Surrogate-model predictions:

We ran ML-r2SCAN+rVV10 on the Ga–Ba antisite pair in BaGa4SSb4 (R3m) (charge: 0) and found that its energy required to interchange two atoms on nearby lattice sites is 3.28 eV.
We ran ML-r2SCAN meta-GGA on the (001) face of Cr2Pt9V (P4/mmm) and found that its work function Φ is 4.86 eV.
We ran ML-r2SCAN on a learned potential's paths on oxygen diffusion via vacancies in CsNa3O12Pa4 (Im-3) (ion charge: 1, path: the easiest) and found that its migration barrier E_m is 0.69 eV.
When the (201) face of ClHKORb (P21/m) is calculated with ML-r2SCAN+rVV10, the γ_surf is 0.27 J/m^2.
We ran ML-r2SCAN+rVV10 with HSE06 band edges on As(01-12)/1L-Sb2Te3 (remark: this method failed a lab check) and found that its n-type barrier height is -0.04 eV.
We ran ML-r2SCAN meta-GGA on VNi6Cu (P-6m2) and found that its ΔE_f is -0.07 eV/atom.
When Br on O's site in Bi2Ti4O11 (C2/c) is calculated with ML-HSE06 hybrid DFT (remark: further charges may be stable), the ε(+1/0) − E_v is 3.56 eV.
When melt-quenched amorphous SiGeNaLiOx (Si:Ge:Na:Li = 69:18:10:3) is calculated with ML-r2SCAN+rVV10 (remark: a learned potential made the glass), the modulus of elasticity is 60 GPa.
When amorphous Co38B17Ni28Si17 is calculated with ML-r2SCAN meta-GGA (remark: a learned potential made the glass), the energy of formation is -0.15 eV/atom.
We ran ML-RPBE on the (210) face of CuIr2Ru (P4332) and found that its RPBE ΔE_ads(*C) is 1.46 eV.
We ran ML-HSE06 hybrid DFT on F6Li2W (Pc) and found that its estimated electronic band gap is 2.38 eV.
When lithium scandium tetrafluoride (LiScF4) (Pbcn) is calculated with ML-r2SCAN meta-GGA (remark: without LO-TO splitting), the ω_max(Γ) is 590 cm⁻¹.